Surrogate-model predictions

estimated r2SCAN+rVV10 predicts that a cubic TiC(100)/MoSi2-type TaNi2(110) junction has a work of separation (WoS) of 3.44 J m⁻². estimated r2SCAN+rVV10 predicts that a hexagonal Ru(0001)/cubic Sc3InN(111) junction has a work of separation (WoS) of 4.37 J m⁻². estimated r2SCAN+rVV10 gives a monoclinic TaSe3(10-1)/trigonal PtS2(0001) junction (remark: this method failed a lab check: work of separation) a work of separation (WoS) of 0.26 J m⁻². estimated r2SCAN+rVV10 predicts that Pm-3m YbIn(110) on Pnma TiSi(001) has a work of separation (WoS) of 2.11 J m⁻². estimated r2SCAN+rVV10 gives a tetragonal Zr3Ge(100)/orthorhombic Rb2Se3(010) junction (remark: this method failed a lab check: work of separation) a work of separation (WoS) of 2.06 J m⁻². estimated r2SCAN+rVV10 predicts that Mg(0001) on HfSi2(101) (C49 structure) (remark: this method has passed no lab check, and failed one on pairs that react) has an interfacial cleavage energy of 1.79 J m⁻². estimated r2SCAN+rVV10 gives a trigonal SrZn2P2(0001)/orthorhombic Ba2ZnSb2(110) junction a work of separation (WoS) of 0.64 J m⁻². estimated r2SCAN+rVV10 predicts that CoO-terminated PtCoO2(01−11) with a Pt(001) overlayer (remark: this method has passed no lab check, and failed one on pairs that react) has an interfacial cleavage energy of 2.87 J m⁻².